Approximate values from a learned model for known or invented materials (not simulated directly).

When Ca6Y7O16 (I-43d) is calculated with ML-r²SCAN+rVV10, the bulk modulus is 116 GPa.
We ran ML-HSE06 + SOC on AlSb/In0.0625Al0.9375Sb on Cd0.625Mg0.375Te(110) (remark: this method failed a lab check) and found that its hole barrier from the first layer into the second is -0.03 eV.
We ran ML-HSE06 hybrid DFT on CeN2 (P2_1/c) and found that its predicted band gap is 0.64 eV.
When Na3YBi2S6 (P-1) is calculated with ML-r2SCAN meta-GGA, the shear modulus is 28.1 GPa.